Approximate values from a learned model for real and hypothetical materials

| crystal | method | remark | static dielectric constant |
|---|---|---|---|
| melt-quenched amorphous Si₀.₈₈Mg₀.₁₂Ox | ML-r2SCAN meta-GGA | a learned potential made the glass | 4.4 |
| amorphous Au89Ge6Mg5 oxide | ML-r2SCAN meta-GGA | a learned potential made the glass | 14 |
| melt-quenched amorphous boron silicon oxynitride (B₀.₅₈Si₀.₄₂O₁.₂₆₅N₀.₂₉₇) | ML-r2SCAN meta-GGA | a learned potential made the glass | 4.0 |
| amorphous Si86K14 oxide | ML-r2SCAN meta-GGA | a learned potential made the glass | 4.7 |
| melt-quenched amorphous Sn₀.₆₃Zr₀.₁₈Si₀.₁₃Zn₀.₀₆O₁.₉₄ | ML-r2SCAN meta-GGA | a learned potential made the glass | 14 |
| amorphous Cu83K17 oxynitride with 50% N | ML-r2SCAN meta-GGA | a learned potential made the glass | 13 |
| melt-quenched amorphous Ta₀.₇₉Al₀.₁₆W₀.₀₅Ox | ML-r2SCAN meta-GGA | a learned potential made the glass | 16 |
| melt-quenched amorphous Hf₀.₅₆Ba₀.₄₄O₁.₅₆ | ML-r2SCAN meta-GGA | a learned potential made the glass | 16 |
| melt-quenched amorphous Sn₀.₄₁Zn₀.₂₇Al₀.₂₄Ga₀.₀₈O₁.₅₇ | ML-r2SCAN meta-GGA | a learned potential made the glass | 13 |
| melt-quenched amorphous Y₀.₄₃Hf₀.₄Al₀.₁₇O₁.₇ | ML-r2SCAN meta-GGA | a learned potential made the glass | 18 |
| melt-quenched amorphous hafnium lanthanum silicon oxynitride (Hf₀.₆₇La₀.₂₄Si₀.₀₉O₀.₉₀₁N₀.₆₅₃) | ML-r2SCAN meta-GGA | a learned potential made the glass | 23 |
| melt-quenched amorphous Lu₀.₃₈Ta₀.₃₆Al₀.₂₆O₁.₈₆ | ML-r2SCAN meta-GGA | a learned potential made the glass | 15 |
| melt-quenched amorphous Ge₀.₄₂Te₀.₃Al₀.₂₈ | ML-r2SCAN meta-GGA | a learned potential made the glass | 18 |
| amorphous Ge24Sb16Te40Se20 | ML-r2SCAN meta-GGA | a learned potential made the glass | 27 |
| melt-quenched amorphous Ga₀.₇₂Zn₀.₂₈O₁.₃₆ | ML-r2SCAN meta-GGA | a learned potential made the glass | 12 |
| melt-quenched amorphous silicon aluminum oxynitride (Si₀.₇₃Al₀.₂₇O₁.₇₂₉N₀.₀₉₁) | ML-r2SCAN meta-GGA | a learned potential made the glass | 4.8 |